{"compound": "Mg1 Pd3", "space_group": "#194", "method": "ML-DFT-r2SCAN", "DOS at the Fermi level [per eV per atom]": 0.88}
{"compound": "La2 Mn1 Pd4 Zn3", "space_group": "#115", "method": "ML-DFT-r2SCAN", "DOS at the Fermi level [per eV per atom]": 0.503}
{"compound": "Ba1 Sn4 Zn9", "space_group": "#140", "method": "ML-DFT-r2SCAN", "DOS at the Fermi level [per eV per atom]": 0.282}
{"compound": "Ca4AsSe3", "space_group": "I4/mmm", "method": "ML-r2SCAN+rVV10", "DOS at the Fermi level [per eV per atom]": 0.356}
{"compound": "Sn2Cu3", "space_group": "R-3m", "method": "ML-DFT-r2SCAN", "DOS at the Fermi level [per eV per atom]": 0.302}
{"compound": "half-Heusler ErPtBi", "method": "ML-DFT-r2SCAN", "DOS at the Fermi level [per eV per atom]": 0.0078}
{"compound": "Ga1 Pd2 Rh1", "space_group": "#216", "method": "ML-DFT-r2SCAN", "DOS at the Fermi level [per eV per atom]": 0.86}
{"compound": "Mn2 O7 Sr2 Yb1", "space_group": "#139", "method": "ML-r2SCAN+U", "DOS at the Fermi level [per eV per atom]": 0.149}
{"compound": "As1 Y2 Zn1", "space_group": "#38", "method": "ML-DFT-r2SCAN", "DOS at the Fermi level [per eV per atom]": 0.542}
{"compound": "C1 N4 Nb1 Ti4", "space_group": "#160", "method": "ML-DFT-r2SCAN", "DOS at the Fermi level [per eV per atom]": 0.400}
{"compound": "Ca2 Pd4 Sb1 Zn3", "space_group": "#115", "method": "ML-DFT-r2SCAN", "DOS at the Fermi level [per eV per atom]": 0.385}
{"compound": "Hf2ReNiB", "space_group": "Pmmn", "method": "ML-DFT-r2SCAN", "DOS at the Fermi level [per eV per atom]": 0.465}
{"compound": "Ce1 La1 P1 Pt2 Sb1", "space_group": "#109", "method": "ML-DFT-r2SCAN", "DOS at the Fermi level [per eV per atom]": 0.375}
{"compound": "Al2 Ge4 Ir2 Sc3 Zn1 Zr1", "space_group": "#2", "method": "ML-DFT-r2SCAN", "DOS at the Fermi level [per eV per atom]": 0.328}
{"compound": "Mg4ZrMn5", "space_group": "P4/mmm", "method": "ML-DFT-r2SCAN", "DOS at the Fermi level [per eV per atom]": 0.537}
{"compound": "Ag4 Ba3 Ga2", "space_group": "#12", "method": "ML-DFT-r2SCAN", "DOS at the Fermi level [per eV per atom]": 0.612}
{"compound": "Hf1 In1 Sn1 Zn2", "space_group": "#38", "method": "ML-DFT-r2SCAN", "DOS at the Fermi level [per eV per atom]": 0.295}
{"compound": "HfCu6Ga2", "space_group": "Immm", "method": "ML-DFT-r2SCAN", "DOS at the Fermi level [per eV per atom]": 0.347}
{"compound": "Ce1 Ge1 Ti1", "space_group": "#139", "method": "ML-DFT-r2SCAN", "DOS at the Fermi level [per eV per atom]": 0.646}
{"compound": "Au1 Cu2 Mg1", "space_group": "#225", "method": "ML-DFT-r2SCAN", "DOS at the Fermi level [per eV per atom]": 0.276}
{"compound": "Ag1 Ge3 Sr1", "space_group": "#107", "method": "ML-DFT-r2SCAN", "DOS at the Fermi level [per eV per atom]": 0.237}
{"compound": "Ca1 Fe1 Ge3 La1", "space_group": "#69", "method": "ML-DFT-r2SCAN", "DOS at the Fermi level [per eV per atom]": 0.348}
{"compound": "Yb2Ti6CrO4", "space_group": "R-3", "method": "ML-DFT-r2SCAN", "DOS at the Fermi level [per eV per atom]": 0.77}
{"compound": "Ir1 La4 Sn3", "space_group": "#25", "method": "ML-DFT-r2SCAN", "DOS at the Fermi level [per eV per atom]": 0.76}